# Learned estimates of DFT results for possibly hypothetical materials (not first-principles results)

When Mg3Cs4Cl10 (space group I4/mmm) is calculated with ML-r2SCAN+rVV10, the shear modulus is 14.0 GPa.
When GaIn9Zr4Sr3Ge5 (space group Immm) is calculated with ML-r²SCAN, the shear modulus is 33.8 GPa.
We ran ML-r2SCAN+rVV10 on Tl2LaBa (space group P-43m) and found that its shear modulus is 15.7 GPa.
We ran ML-r2SCAN+rVV10 on RbPSeO2 (space group Immm) and found that its shear modulus is 8.5 GPa.